Output of a DFT surrogate for materials that may not exist

Hf₂Pt₂InSb (I4̄2d) by ML-optB88-vdW → energy of formation -0.97 eV/atom
Tl₂Cd₃Sn₇Sb₇Br₁₅ (P1̄) by ML-r2SCAN+rVV10 → bulk modulus 19.1 GPa
BeSn₂O₃ (P1) by ML-DFT-r2SCAN → electronic permittivity 6.14
Ag₂CoGeS₄ (Pc), V_{Ag}×, Ag-rich by ML-r2SCAN+rVV10 → defect formation energy 0.90 eV